Q: What does ML-HSE06 give for intermetallic RhAgZn2 (P4/mmm, no. 123)?
A: The predicted band gap is 0.00 eV.

Task: estimate the ML-r²SCAN+rVV10 result for the CdCs2GeS4(100) surface (Pna21, no. 33).
Answer: ionization energy 4.93 eV

Q: What does ML-r²SCAN+rVV10 give for Si3As4 (P-43m) (temperature: 300)?
A: The mean lattice thermal conductivity with one isotope of each element at 300 K by the Boltzmann equation in r2SCAN is 22.6 W/(m K).

Q: What does ML-r2SCAN give for the zirconium gallium selenide Zr4Ga2Se (C2/m, no. 12)?
A: The plasma energy in r2SCAN is 3.20 eV.

Task: estimate the ML model of a learned potential result for amorphous Si61La24Ta15 oxynitride with 12% N.
Answer: density 4.29 g/cm³

Q: What does ML-r²SCAN+rVV10 with HSE06 band edges give for a substitutional Al impurity at the Ge site in ordered GeSe0.75S0.25 (P-1, no. 2) (remark: further charges may be stable)?
A: The transition level above valence band (+1/0) is 0.64 eV.

Q: What does ML-r²SCAN+rVV10 give for the potassium gadolinium yttrium telluride KGdYTe6 (Amm2, no. 38)?
A: The formation energy is -1.18 eV per atom.

Task: estimate the ML-DD-RSH-CAM result for a native O interstitial in barite-type barium selenate (remark: further charges may be stable).
Answer: transition level above valence band (+1/0) 3.36 eV